Rough figures, taken from calculations and perturbed at random.

The short answer is that the approximate r²SCAN charge-state transition level (3+/+) referenced to the VBM for S on C's site next to interstitial F in 4H-SiC (P63mc) is -0.11 eV.
With the approximate PBE0 functional, the charge-state transition level (3-/4-) referenced to the VBM for F on O's site next to a vacancy of La in hexagonal La2O3 (P-3m1) (remark: F_O–v_La can rearrange into a lower defect) works out to 5.71 eV.
Result for interstitial H complexed with Ca on the Al site (H_i–Ca_Al) in α-Al2O3 (R-3c), approximate PBE0 level, charge-state transition level (0/2-) referenced to the VBM: 6.36 eV.
Approximate HSE puts the charge-state transition level (-/2-) referenced to the VBM for Mg on Zr's site next to Mg on Zr's site in monoclinic ZrO2 (P21/c) (remark: the host may rearrange around Mg_Zr–Mg_Zr(-1)) at about 1.83 eV.
Evaluating the charge-state transition level (0/-) referenced to the VBM for Mg on the Al site complexed with C on the Al site (MgAl–CAl) in alpha-Al2O3 with approximate HSE gives 5.77 eV.
The entry for N on the O site complexed with a Ga-on-Zn antisite defect (NO–GaZn) in InGaZnO4 (P2/m, ordered mixed crystal) records the approximate PBE0 charge-state transition level (+/0) referenced to the VBM as about 2.0 eV.
Applied to interstitial H complexed with a vacancy on the Be sublattice (H_i–V_Be) in wurtzite BeO (P63mc), approximate HSE gives the charge-state transition level (0/-) referenced to the VBM as about 1.98 eV.
The approximate PBE0 value of the charge-state transition level (0/-) referenced to the VBM for Zr on the Al site (ZrAl) in sapphire (Al2O3) is 7.37 eV.
For a system consisting of Mg on Hf's site next to N on O's site in monoclinic HfO2 (P21/c) (remark: the host may rearrange around Mg_Hf–N_O(+5); Mg_Hf–N_O(+5) may not be converged; Mg_Hf–N_O(+3) has rearranged away from the named sites), the approximate HSE charge-state transition level (5+/3+) referenced to the VBM is about 0.5 eV.
When Sc on the Hf site complexed with F on the O site (ScHf–FO) in monoclinic HfO2 (P21/c) (remark: at or just beyond a band edge in HSE06) is treated with approximate PBE0, the charge-state transition level (-/2-) referenced to the VBM is about 6.02 eV.
